Surrogate-model predictions

According to ML-predicted DFT-HSE06, the (Y_Hf–Sn_Hf) defect complex in o-hafnium oxide in Pca2_1 (remark: shallow levels aren't counted) has a trap level Et − Ev (-/0) of 0.68 eV.